ML-r2SCAN+rVV10 predicts that amorphous Cu41Si32P27 oxide (remark: a learned potential made the glass) has a density of 3.23 g/cm³.
ML-r2SCAN+rVV10 gives non-crystalline Zr$_{0.38}$Se$_{0.32}$Sb$_{0.3}$ (remark: a learned potential made the glass) a density of 5.99 g/cm³.
ML-r2SCAN+rVV10 predicts that non-crystalline Ta$_{0.56}$La$_{0.36}$Hf$_{0.08}$O$_{2.1}$ (remark: a learned potential made the glass) has a density of 7.49 g/cm³.
ML-r2SCAN predicts that a-Ni$_{0.65}$Ge$_{0.18}$Zn$_{0.17}$ (remark: a learned potential made the glass) has a density of 8.59 g/cm³.
ML-r2SCAN+rVV10 predicts that non-crystalline La$_{0.47}$Mg$_{0.47}$Ge$_{0.06}$O$_{1.29}$ (remark: a learned potential made the glass) has a density of 5.08 g/cm³.
ML-r2SCAN gives non-crystalline Mo$_{0.8}$Ti$_{0.14}$N$_{0.06}$ (remark: a learned potential made the glass) a density of 9.04 g/cm³.
ML-r2SCAN+rVV10 predicts that non-crystalline Ta$_{0.55}$Al$_{0.29}$Pb$_{0.16}$O$_{1.97}$ (remark: a learned potential made the glass) has a density of 6.83 g/cm³.
ML-r2SCAN+rVV10 gives non-crystalline Zn$_{0.87}$Bi$_{0.13}$O$_{1.06}$ (remark: a learned potential made the glass) a density of 6.19 g/cm³.
ML-r2SCAN+rVV10 gives amorphous Ni82Al13Sr5 oxide (remark: a learned potential made the glass) a density of 5.19 g/cm³.
ML-r2SCAN+rVV10 predicts that non-crystalline Si$_{0.37}$Ba$_{0.31}$Al$_{0.32}$O$_{1.53}$ (remark: a learned potential made the glass) has a density of 3.66 g/cm³.
ML-r2SCAN predicts that a-Fe$_{0.46}$Co$_{0.36}$B$_{0.18}$ (remark: a learned potential made the glass) has a density of 7.82 g/cm³.
ML-r2SCAN predicts that a-Ni$_{0.48}$Ir$_{0.29}$Fe$_{0.13}$Zr$_{0.1}$ (remark: a learned potential made the glass) has a density of 12.53 g/cm³.
ML-r2SCAN+rVV10 gives amorphous Ge3Mo6As46Te45 (remark: a learned potential made the glass) a density of 5.32 g/cm³.
ML-r2SCAN+rVV10 gives non-crystalline Te$_{0.69}$S$_{0.25}$Ge$_{0.06}$ (remark: a learned potential made the glass) a density of 4.98 g/cm³.
ML-r2SCAN+rVV10 gives non-crystalline Ta$_{0.88}$Si$_{0.08}$La$_{0.04}$O$_{2.42}$ (remark: a learned potential made the glass) a density of 7.04 g/cm³.
ML-r2SCAN+rVV10 predicts that non-crystalline indium zirconium oxynitride (In$_{0.8}$Zr$_{0.2}$O$_{0.671}$N$_{0.619}$) (remark: a learned potential made the glass) has a density of 6.52 g/cm³.
ML-r2SCAN+rVV10 predicts that non-crystalline S$_{0.67}$As$_{0.33}$ (remark: a learned potential made the glass) has a density of 2.88 g/cm³.
ML-r2SCAN+rVV10 gives amorphous Si23Te42Se35 (remark: a learned potential made the glass) a density of 4.24 g/cm³.
ML-r2SCAN+rVV10 gives non-crystalline Te$_{0.44}$Ga$_{0.42}$As$_{0.14}$ (remark: a learned potential made the glass) a density of 5.34 g/cm³.
ML-r2SCAN+rVV10 gives amorphous As34Zr60Se6 (remark: a learned potential made the glass) a density of 6.39 g/cm³.
ML-r2SCAN+rVV10 gives non-crystalline Ge$_{0.41}$Se$_{0.25}$Te$_{0.22}$Si$_{0.12}$ (remark: a learned potential made the glass) a density of 4.74 g/cm³.
ML-r2SCAN gives a-Fe$_{0.89}$Nb$_{0.11}$ (remark: a learned potential made the glass) a density of 7.84 g/cm³.
ML-r2SCAN+rVV10 predicts that non-crystalline TiO₁.₇₇N₀.₁₅ (remark: a learned potential made the glass) has a density of 4.01 g/cm³.
ML-r2SCAN+rVV10 predicts that non-crystalline Ti$_{0.49}$Hf$_{0.32}$Ta$_{0.19}$O$_{2.1}$ (remark: a learned potential made the glass) has a density of 6.61 g/cm³.
ML-r2SCAN+rVV10 predicts that non-crystalline Nb$_{0.53}$Al$_{0.36}$P$_{0.11}$O$_{2.14}$ (remark: a learned potential made the glass) has a density of 3.76 g/cm³.
ML-r2SCAN+rVV10 predicts that amorphous As16Sb67Te14S3 (remark: a learned potential made the glass) has a density of 5.92 g/cm³.
ML-r2SCAN+rVV10 predicts that non-crystalline Zn$_{0.53}$Ga$_{0.47}$O$_{1.23}$ (remark: a learned potential made the glass) has a density of 5.31 g/cm³.
ML-r2SCAN+rVV10 gives non-crystalline Se$_{0.45}$As$_{0.36}$Si$_{0.19}$ (remark: a learned potential made the glass) a density of 3.83 g/cm³.
ML-r2SCAN+rVV10 gives amorphous Hf84Ge16 oxide (remark: a learned potential made the glass) a density of 8.65 g/cm³.
ML-r2SCAN+rVV10 gives amorphous Ge62Ti30Al8 oxide (remark: a learned potential made the glass) a density of 3.71 g/cm³.
ML-r2SCAN+rVV10 predicts that non-crystalline Zr$_{0.46}$Hf$_{0.21}$Si$_{0.19}$Mg$_{0.14}$O$_{1.86}$ (remark: a learned potential made the glass) has a density of 5.54 g/cm³.
ML-r2SCAN+rVV10 predicts that non-crystalline La$_{0.63}$Al$_{0.18}$Si$_{0.15}$Ti$_{0.04}$O$_{1.59}$ (remark: a learned potential made the glass) has a density of 5.31 g/cm³.